Estimates for ideal, clean interfaces

ML-predicted r²SCAN+rVV10 predicts that cubic DyH2 (111) with a hexagonal HfB2 (10-11) overlayer has a work of separation of 2.28 J/m².